Machine-learning estimates, not calculations

With ML-estimated r2SCAN+rVV10, we obtain for NdTe(100) (Fm-3m) on top of Zr9S2(001) (I41/amd) a work of separation of 1.8 J m-2.

With ML-estimated r2SCAN+rVV10, we obtain for TiC(100) (Fm-3m) on top of Ti2O3(11-20) (R-3c) a work of separation of 2.5 J m-2.